# Properties predicted by machine learning for possibly hypothetical materials

Crystal	Symmetry	Method	Cohesive energy per atom [eV/atom]
tetragonal K2SBr4	No. 123	ML-r2SCAN+rVV10	2.68
rhombohedral InGeSiAs	No. 160	ML-r2SCAN+rVV10	3.72
monoclinic SrMg3In2	No. 12	ML-r2SCAN	2.22
HfZr6Zn2OsRu3O3	R3m	ML-r2SCAN	6.42
orthorhombic In3Ir4Si4	No. 17	ML-r2SCAN	5.44
orthorhombic CoZrB4	No. 55	ML-r2SCAN	6.49
Ba4InBi	C2/c	ML-r2SCAN	2.81
hexagonal Y3MgCu2Ge6Pd10	No. 191	ML-r2SCAN	4.60
monoclinic Cs16Si7CSe8S16	No. 8	ML-r2SCAN+rVV10	3.75
trigonal Ni2Mo2Te5	No. 149	ML-r2SCAN+rVV10	4.03
hexagonal ScVGa	No. 190	ML-r2SCAN	4.24
rhombohedral LiBa3PdO6	No. 167	ML-r2SCAN	4.73
monoclinic Ni2Pt	No. 11	ML-r2SCAN	5.08
cubic HfNiZnGa	No. 216	ML-r2SCAN	4.22
BiY3Zr5C9	P63mc	ML-r2SCAN+rVV10	7.01
trigonal K3LaSb2O6	No. 164	ML-r2SCAN	4.54